amorphous SiO₂/HfO₂ stack with an oxide layer whose cations are 50% magnesium and 50% ytterbium by ML-r²SCAN (remark: a learned potential made the glass; this method failed a lab check; the HfO2 is largely crystalline) => threshold voltage shift -0.306 V